Calculated results with some random noise added

According to approximate hybrid DFT (HSE06), the H_i-C_O associate in HfO2 [Pca2_1] (remark: C_O–H_i(+5) may not be converged; the host may rearrange around C_O(+4)) has a binding energy (positive if they attract) (C_O(+4) + H_i(+1) → C_O–H_i(+5)) of -0.41 eV.

At the approximate hybrid DFT (HSE06) level, an Al_Si center in zircon-type HfSiO4 shows a transition level above valence band (+1/0) of 0.25 eV.

According to approximate hybrid DFT (HSE06), the Li_Ga-Fe_Ga associate in beta-Ga2O3 has a binding energy (positive if they attract) (between neutral defects) of 0.37 eV.

According to approximate hybrid DFT (HSE06), the V_O-C_Al associate in corundum (Al2O3) (remark: a lower state of C_Al–v_O(+4) may be missing; C_Al–v_O(+4) may not be converged; C_Al–v_O(+3) may not be converged; C_Al–v_O can rearrange into a lower defect) has a transition level above valence band (+4/+3) of 0.59 eV.

At the approximate hybrid DFT (HSE06) level, the B_C-Al_Si associate in 4H-SiC shows a transition level above valence band (+4/0) of 0.31 eV.

At the approximate hybrid DFT (HSE06) level, the Ga_i-Ca_Ga associate in hexagonal GaN shows a binding energy (positive if they attract) (Ca_Ga(-1) + Ga_i(+3) → Ca_Ga–Ga_i(+2)) of 3.37 eV.

At the approximate hybrid DFT (HSE06) level, the F_i-Nb_Zr associate in baddeleyite (ZrO2) (remark: Nb_Zr–F_i can rearrange into a lower defect; the host may rearrange around F_i(0); F_i can rearrange into a lower defect) shows a binding energy (positive if they attract) (Nb_Zr(+1) + F_i(0) → Nb_Zr–F_i(+1)) of -0.51 eV.